Estimates from a network trained on simulations for materials that may not exist (not first-principles results)

As4Ge2HgMg in I-4 | ML-DD-RSH-CAM with spin-orbit coupling | estimated band gap: 0.6 eV
Ta5NbSc4Pt2Al4Sb2 in Amm2 | ML-HSE | estimated band gap: 0.0 eV